# Approximate values from a learned model for materials that may not exist (not calculations)

| Compound | Symmetry | Theory | Remark | Highest Γ-point phonon frequency [cm-1] |
|---|---|---|---|---|
| orthorhombic O5TiW | #62 | ML-hybrid DFT (HSE06) | without LO-TO splitting | 1085 |
| K2LiVAs2 | Ibam | ML-r²SCAN+rVV10 | without LO-TO splitting | 350 |
| monoclinic Bi4O12Ti3 | #9 | ML-DFT (r2SCAN) | without LO-TO splitting | 820 |
| tetragonal Ga2Mg3N10Sr5Ti2 | #139 | ML-DFT (r2SCAN) | without LO-TO splitting | 836 |
| monoclinic GeNaO5Sb | #15 | ML-DFT (r2SCAN) | without LO-TO splitting | 904 |
| SrCaScSbO6 | Pc | ML-DFT (r2SCAN) | without LO-TO splitting | 758 |
| orthorhombic Ag2CdF12SnZn2 | #23 | ML-r²SCAN+U | without LO-TO splitting | 549 |
| monoclinic Cl5IRb6 | #12 | ML-r²SCAN+rVV10 | without LO-TO splitting | 162 |
| orthorhombic CaO4PbSi | #19 | ML-DFT (r2SCAN) | without LO-TO splitting | 959 |
| rhombohedral CoI2 | #166 | ML-r²SCAN+U+rVV10 | without LO-TO splitting | 183 |
| ZnGa2P2S | Cmc21 | ML-DFT (r2SCAN) | without LO-TO splitting | 390 |
| triclinic O21S8 | #2 | ML-DFT (r2SCAN) | without LO-TO splitting | 1481 |
| monoclinic Ca2Cl18Hg4Pd3 | #8 | ML-r²SCAN+rVV10 | without LO-TO splitting | 366 |
| cubic SnV3 | #223 | ML-DFT (r2SCAN) | without LO-TO splitting | 260 |
| monoclinic CaO4Zn2 | #12 | ML-r²SCAN+U | without LO-TO splitting | 875 |
| rhombohedral AgF15Li4PdRb6 | #146 | ML-DFT (r2SCAN) | without LO-TO splitting | 569 |